Surrogate-model predictions

ML-r2SCAN+rVV10 gives Cs(111)/MgO(100) (remark: this method failed a lab check: work of separation) a work of separation W_sep of 0.22 J/m^2. ML-r2SCAN+rVV10 predicts that TaGe2(10-11)/cubic GeTe(111) (remark: this method failed a lab check: work of separation) has a work of separation W_sep of 1.27 J/m^2. ML-r2SCAN+rVV10 gives NiS(02-21)/TiSe(10-10) a work of separation W_sep of 1.52 J/m^2. ML-r2SCAN+rVV10 gives ScB2(0001)/6H SiC(0001)A (remark: this method failed a lab check: work of separation) a work of separation W_sep of 4.14 J/m^2. ML-r2SCAN+rVV10 predicts that Pm-3m RuAl(110) on I4/mmm Pa(101) has a work of separation W_sep of 4.77 J/m^2. ML-r2SCAN+rVV10 predicts that SnO2(100)/LaOF(100) has a work of separation W_sep of 0.84 J/m^2. ML-r2SCAN+rVV10 predicts that YPtSb(110)/orthorhombic CaSnO3(100) has a work of separation W_sep of 1.6 J/m^2. ML-r2SCAN+rVV10 gives hexagonal YSi2(10-10)/HfSe3(001) (remark: this method failed a lab check: work of separation) a work of separation W_sep of 0.42 J/m^2. ML-r2SCAN+rVV10 predicts that SrMg(100)/LaH2(111) has a work of separation W_sep of 1.05 J/m^2. ML-r2SCAN+rVV10 gives Pm-3m MgAu(110) on Pnma LaYO3(001) (remark: this method failed a lab check: work of separation) a work of separation W_sep of 1.12 J/m^2. ML-r2SCAN+rVV10 predicts that NbB2(10-11)/YNi2(111) has a work of separation W_sep of 3.39 J/m^2. ML-r2SCAN+rVV10 gives NiAs(10-11)/SiSe2(110) (remark: this method failed a lab check: work of separation) a work of separation W_sep of 0.69 J/m^2. ML-r2SCAN+rVV10 predicts that Ti3Al(0001)/Zr3Al3C5(0001) has a work of separation W_sep of 3.11 J/m^2. ML-r2SCAN+rVV10 gives SrMg(110)/CaAg(010) a work of separation W_sep of 0.93 J/m^2. ML-r2SCAN+rVV10 gives Nb3Ge(100)/ErAs(100) a work of separation W_sep of 2.15 J/m^2. ML-r2SCAN+rVV10 predicts that Zr2Si(101)/BeF2(10-10) (remark: this method failed a lab check: work of separation) has a work of separation W_sep of 0.89 J/m^2.